Estimates from a network trained on simulations for known or invented materials:

With ML-r2SCAN, we obtain for IrPt2Zn5 in P4/mmm an E_f of -0.4 eV atom⁻¹.

Calculations on SnMnLu₂Rb₂O₆ in Pc with ML-r²SCAN+U yield an effective mass (holes) of 3.1 m0.